At the ML-r2SCAN with HSE06's shift level, amorphous W86Al14 oxynitride with 50% N (remark: a learned potential made the glass; this method failed a lab check) shows a predicted Eg (Tauc) of 2.97 eV.
According to ML-HSE06+SOC, the junction between Cd0.9375Zn0.0625Te and MgTe, (001) orientation, at the in-plane lattice constant of ZnTe (remark: this method failed a lab check) has a ΔEc (MgTe relative to Zn0.0625Cd0.9375Te) of 0.90 eV.
According to ML-DFT (r2SCAN), the (010) face of Nb9V2Cr2Ni7 [P1, triclinic] has a surface energy of 2.51 J/m².
According to ML-DFT (r2SCAN), Nb0.7Si0.3O1.249N0.734 glass (remark: a learned potential made the glass) has a form. energy of -1.98 eV per atom.
At the ML-r2SCAN+D3 level, Ge33Si15As8S29Te15 glass (remark: a learned potential made the glass) shows a predicted bandgap without tail states of 1.41 eV.
According to ML-r2SCAN+rVV10, Y6AlHf2 [P-62m, hexagonal] has a bulk elastic modulus of 56 GPa.
At the ML-r2SCAN+rVV10 level, ZnO(10-10) on CaSe(100) (remark: this method failed a lab check) shows a work of interfacial separation of 1.02 J/m².
At the ML-DFT (r2SCAN) level, the (101) face of strontium oxyorthosilicate [I4/mcm, tetragonal] (from the bulk band edges) shows an IP of 4.91 eV.
At the ML-r2SCAN+rVV10 with HSE06 band edges level, Cu(001) on Ga2O3(0001) (corundum structure) shows a barrier height ΦBn of 1.61 eV.
At the ML-r2SCAN+U level, the (001) face of Ba13Mn4Ge6B6O39 [P-1, triclinic] (from the bulk band edges) shows an IP of 3.68 eV.
According to ML-DFT (r2SCAN), La2Y5B10Rh3O30 [I222] (remark: without LO-TO splitting) has an ω_max(Γ) of 1353 cm^-1.
According to ML-r2SCAN+rVV10, amorphous Ta43Ga27W23In7 oxide (remark: a learned potential made the glass) has a density of 6.33 g/cc.
At the ML model of a dielectric-dependent hybrid+SOC level, CaSnO3/La0.5Bi0.5Sc0.5Lu0.5O3 on SrZrO3(001) (remark: this method failed a lab check) shows a ΔEv (CaSnO3 relative to La0.5Bi0.5Sc0.5Lu0.5O3) of -1.42 eV.
According to ML-r2SCAN+rVV10, Rb3LiCe2S6 [C2/m] has an effective mass of holes of 3.4 mₑ.
According to ML-DFT (r2SCAN), Ta2Mn2Ga7Mo7O28 [C2] has an effective mass of holes of 11.8 mₑ.
At the ML-DD-RSH-CAM level, copper on the tungsten site (CuW) in barium tungsten oxide [I41/a, tetragonal] (remark: further charges may be stable) shows an acceptor level (1-/0) above Ev of 3.59 eV.
At the ML-r2SCAN+rVV10 level, Co30N57H13 glass (mass density 2.816 g cm⁻³) (remark: a learned potential made the glass) shows an E of 263 GPa.
At the ML-r2SCAN+rVV10 with HSE06 band edges level, single-layer WSSe (S side down) contacted by NiTe2 (remark: this method failed a lab check) shows a barrier height ΦBn of 0.64 eV.
According to ML-DFT (r2SCAN), the (110) face of Zr2SiO6 [C2/c, monoclinic] (from the bulk band edges) has an IP of 7.25 eV.
At the ML-r2SCAN+rVV10 level, bilayer BiS2 (remark: this method failed a lab check) shows an interlayer separation energy of 0.374 J/m².
At the ML-r2SCAN+rVV10 level, Mg(0001) on Cu2ZnSnS4(001) (remark: this method failed a lab check) shows a work of interfacial separation of 1.67 J/m².
According to ML-r2SCAN+rVV10, 94.7HfO2–5.3Lu2O3 glass (mol%) (remark: a learned potential made the glass) has a density of 9.49 g/cc.
At the ML-DFT (r2SCAN) level, Th2FeAl4Ge2 [I4/mmm] shows a bulk elastic modulus of 98 GPa.
At the ML-DD-RSH-CAM level, bromine on the tellurium site (BrTe) in beryllium telluride [P63mc, hexagonal] (remark: further charges may be stable) shows an acceptor level (1-/0) above Ev of 2.83 eV.